Estimated by a model fitted to DFT

2H-MoS2 (P6_3/mmc), nitrogen interstitial complexed with fluorine substituting for sulfur | ML-HSE | binding energy of the complex (positive if bound) for (F_S–N_i)⁺ formed from F_S⁰ + N_i⁺ 0.78 eV
C (Fd-3m), oxygen interstitial complexed with a copper interstitial | estimated HSE | binding energy of the complex (positive if bound) for (Cu_i–O_i)⁻ formed from Cu_i⁻ + O_i⁰ 3.42 eV
HfZrO4 (Pc), zinc substituting for hafnium complexed with carbon substituting for oxygen, long-range-ordered alloy | ML-HSE | binding energy of the complex (positive if bound) for Fermi level in the middle of the gap 3.5 eV
β-Ga2O3 (C2/m), Fe on Ga's site next to W on Ga's site | surrogate HSE | binding energy of the complex (positive if bound) for (Fe_Ga–W_Ga)³⁺ formed from Fe_Ga⁰ + W_Ga³⁺ -0.02 eV
rutile GeO2, sodium interstitial complexed with a hydrogen interstitial | ML-HSE | binding energy of the complex (positive if bound) for (H_i–Na_i)²⁺ formed from H_i⁺ + Na_i⁺ -0.17 eV
hexagonal La2O3 (P-3m1), Lu on La's site next to interstitial O | ML-predicted HSE | binding energy of the complex (positive if bound) for (Lu_La–O_i)²⁻ formed from Lu_La⁰ + O_i²⁻ 0.43 eV
GaSb, tin substituting for gallium complexed with silicon substituting for antimony | ML-estimated HSE | binding energy of the complex (positive if bound) for (Si_Sb–Sn_Ga)⁰ formed from Si_Sb⁻ + Sn_Ga⁺ 0.38 eV
beta-Si3N4 (P6_3/m), scandium substituting for silicon complexed with lutetium substituting for silicon | ML-predicted HSE | binding energy of the complex (positive if bound) for (Lu_Si–Sc_Si)⁻ formed from Lu_Si⁰ + Sc_Si⁻ 0.16 eV